Machine-learning estimates, not calculations

ML-estimated HSE06 predicts that a complex of an Al_Si substitution and Re at a Hf site in hafnon (HfSiO4) has a binding energy (positive if they attract) (between neutral defects) of 3.86 eV. ML-predicted HSE06 predicts that a nearest-neighbor pair of Se substituting for Si and P at a Si site in 4H-SiC (space group P63mc) (remark: shallow levels aren't counted) has a 0/-1 ionization level above the VBM of 3.11 eV. ML-HSE06 predicts that substitutional nitrogen on the carbon sublattice paired with a K_i interstitial in diamond has a complex binding energy for total charge 0 of 2.66 eV. surrogate HSE06 predicts that Cd-site Nb with an adjacent Cd vacancy [-1] in zinc-blende CdTe has a hopping barrier for long-range diffusion of 1.47 eV. surrogate HSE06 gives the Si_Zr-W_Zr complex in monoclinic ZrO2 (space group P21/c) a binding energy (positive if they attract) (Fermi level at the conduction band's bottom) of -0.26 eV. ML-HSE06 predicts that a Cu_i interstitial beside a vacant silicon site in α-quartz SiO2 has a neutral-state association energy of 6.6 eV. estimated HSE06 predicts that P on O's site next to a vacancy of O in α-Al2O3 has a fixed-charge binding energy for P_O(+2) + v_O(+2) → P_O–v_O(+4) of -0.14 eV. estimated HSE06 gives the Cr_i-Na_i pair in silicon a binding energy (positive if they attract) (Cr_i(+1) + Na_i(+1) → Cr_i–Na_i(+2)) of -0.18 eV. surrogate HSE06 predicts that Zr occupying one Sc site paired with a single Cl atom replacing O at nearest-neighbour distance in cubic Sc2O3 (space group Ia-3) has a binding energy of the +4 complex of -0.8 eV. surrogate HSE06 gives calcium at a germanium site paired with a nitrogen atom occupying an oxygen site in quartz-type GeO2 a pair binding energy at total charge -2 of -0.08 eV. estimated HSE06 gives phosphorus on the oxygen site paired with a Ni_i interstitial in cubic Y2O3 (space group Ia-3) a binding energy (positive if they attract) (P_O(-1) + Ni_i(+1) → P_O–Ni_i(0)) of 1.12 eV. ML-estimated HSE06 gives Sr on Hf's site next to interstitial Be in HfO2 (space group Pca21) (remark: shallow levels aren't counted) a thermodynamic +2/0 level above the valence band of 0.83 eV.